Machine-learning estimates, not calculations

Crystal; Functional; W_sep [J/m^2]
Fd-3m MgSc2S4(110) on Fm-3m SrO(100); ML-r2SCAN+rVV10; 0.85